Surrogate-model predictions

formula, space group, case, method, long-range migration barrier [eV]
SiC, P63mc, "Cr migration by the vacancy mechanism, 4H, on C's site, paired with a vacancy of C, charge -2", ML-HSE06, 4.32